Rough figures, taken from calculations and perturbed at random

Task: estimate the approximate HSE06 result for a vacant O site as a nearest neighbour of a single O vacancy in monoclinic HfO2.
Answer: +4/+3 level, VBM-referenced 3.21 eV

Q: What does approximate HSE06 give for S on C's site next to S on C's site in diamond?
A: The binding energy (Fermi level at mid-gap) is 0.05 eV.

Task: estimate the approximate r2SCAN result for interstitial Zn, q = +2 in In2O3 (bixbyite).
Answer: migration energy (in all three dimensions) 0.53 eV

Q: What does approximate HSE06 give for C at a site normally held by N as a nearest neighbour of the H_i defect in wurtzite AlN?
A: The reaction energy gain for C_N(-1) + H_i(-1) → C_N–H_i(-2) is -0.81 eV.

Task: estimate the approximate HSE06 result for one Y atom in place of a host Ge atom next to Y substituting for Ge in quartz-type GeO2 (remark: Y_Ge can rearrange into a lower defect).
Answer: binding energy with pair and constituents neutral 2.36 eV

Q: What does approximate HSE06 give for the Al_Zr-La_Zr pair in HfZrO4 in Pc (an ordered alloy) (remark: the host may rearrange around Al_Zr–La_Zr(0))?
A: The 0/-2 level relative to the VBM is 1.82 eV.

Q: What does approximate HSE06 give for the Hf_Al substitutional defect paired with Hf occupying one Al site at nearest-neighbour distance in α-Al2O3?
A: The 0/-1 level relative to the VBM is 7.03 eV.

Q: What does approximate r2SCAN give for Cl on the O site paired with a O vacancy, q = +1 in litharge-type SnO?
A: The rate-limiting migration barrier (within the (0 0 1) plane) is 1.56 eV.

Task: estimate the approximate r2SCAN result for diffusing Hf interstitials with charge +4 in TiO2 (anatase).
Answer: migration barrier (in all three dimensions) 2.12 eV

Task: estimate the approximate HSE06 result for a complex of a vacant silicon site and interstitial hydrogen in HfSiO4 in I41/amd (remark: the host may rearrange around v_Si–H_i(+1); v_Si(0) can rearrange into a lower defect; v_Si can rearrange into a lower defect).
Answer: binding energy of the complex formed via v_Si(0) + H_i(+1) → v_Si–H_i(+1) 2.76 eV

Task: estimate the approximate HSE06 result for Bi replacing a Si atom paired with Sn in place of one Si atom in silicon.
Answer: complex binding energy with E_F at the valence band's top -0.17 eV

Q: What does approximate HSE06 give for a hydrogen interstitial next to an extra, interstitial hydrogen atom in hexagonal La2O3 in P-3m1?
A: The E(0/-2) − E_VBM is 3.89 eV.

Task: estimate the approximate HSE06 result for a complex of an As_Si substitution and a vacant Si site in alpha-quartz SiO2 (remark: As_Si–v_Si(+1) may not be converged).
Answer: +1/0 thermodynamic level (from VBM) 2.65 eV

Q: What does approximate HSE06 give for Ga occupying one Zn site and an empty O lattice site side by side in InGaZnO4 in P2/m (an ordered alloy)?
A: The charge-conserving binding energy for Ga_Zn(+1) + v_O(0) → Ga_Zn–v_O(+1) is -0.68 eV.

Q: What does approximate r2SCAN give for vacancy-mediated Co_Ni (V_Ni partner) in fluorite-type NiSi2 (remark: The final single points moved r2SCAN's barrier by +0.30 eV, so it depends on the k-points, or on which electronic state a run finds; In r2SCAN the search met a form with two or more host atoms on other elements' sites, 2.0 eV under the path's top; The r2SCAN search in 96 sites also met a path whose top is at only about 3.0 eV)?
A: The migration energy (in all three dimensions) is 4.4 eV.

Q: What does approximate HSE06 give for Y on Zr's site next to Y on Zr's site in baddeleyite (ZrO2)?
A: The association energy for Y_Zr(0) + Y_Zr(0) → Y_Zr–Y_Zr(0) is 1.41 eV.